Surrogate-model predictions

We ran ML-HSE on the Nb_{Si}–B_{C} center in zinc-blende CSi (remark: shallow levels aren't counted) and found that its transition level below conduction band (+1/0) is 2.02 eV.
When the Niᵢ–F_{As} center in zinc-blende AlAs (#216) is calculated with ML-estimated HSE (remark: shallow levels aren't counted), the transition level below conduction band (0/-2) is 0.27 eV.
We ran ML-predicted HSE on the P_{Ge}–N_{Ge} center in zinc-blende GeSi (ordered alloy) (remark: shallow levels aren't counted) and found that its transition level below conduction band (+2/+1) is 1.1 eV.
When B on Hf's site next to F on O's site in monoclinic HfO2 (P21/c) is calculated with estimated HSE (remark: shallow levels aren't counted), the transition level below conduction band (-1/-2) is 0.52 eV.
We ran ML-predicted HSE on the Vac_{N}–Na_{B} center in hexagonal BN (remark: shallow levels aren't counted) and found that its transition level below conduction band (-1/-2) is 0.11 eV.
We ran ML-estimated HSE on the Coᵢ–Ba_{Ti} center in anatase O₂Ti (remark: shallow levels aren't counted) and found that its transition level below conduction band (0/-1) is 0.67 eV.
When As on Zn's site next to B on Zn's site in wurtzite ZnO is calculated with surrogate HSE (remark: shallow levels aren't counted), the transition level below conduction band (+3/+2) is 1.55 eV.
When S on O's site next to interstitial F in alpha-quartz SiO2 (P3221) is calculated with ML-predicted HSE (remark: shallow levels aren't counted), the transition level below conduction band (+2/+1) is 7.35 eV.
We ran ML-estimated HSE on the Hᵢ–Mo_{Sc} center in cubic O₃Sc₂ (remark: shallow levels aren't counted) and found that its transition level below conduction band (0/-1) is 1.05 eV.
We ran ML-predicted HSE on Li on Ga's site next to Zr on Zn's site in InGaZnO4 (P2/m) (an ordered alloy) (remark: shallow levels aren't counted) and found that its transition level below conduction band (+2/+1) is 2.87 eV.
We ran estimated HSE on the S_{O}–Ga_{Y} center in cubic O₃Y₂ (#206) (remark: shallow levels aren't counted) and found that its transition level below conduction band (+4/+2) is 4.42 eV.
We ran surrogate HSE on the Nᵢ–Crᵢ center in zinc-blende InP (#216) (remark: shallow levels aren't counted) and found that its transition level below conduction band (+1/0) is 0.33 eV.